orthorhombic Fe1 O11 Pb1 V5 in No. 36 was studied in ML-HSE06, where its predicted band-gap energy equals 1.80 eV.
Within ML-r2SCAN, a (100) slab of orthorhombic ordered Sn0.25Ge0.25Si0.5 in No. 24 is found to have a surface formation energy of 1.09 J/m².
orthorhombic Co6 In2 Mo1 Ni4 in No. 65 was studied in ML-r2SCAN, where its shear modulus equals 74 GPa.
Within ML-r2SCAN with HSE06's shift, non-crystalline ZrSe (atomic ratio Zr:Se = 83:17) (remark: a learned potential made the glass; this method failed a lab check) is found to have a predicted Tauc gap energy ET of 2.73 eV.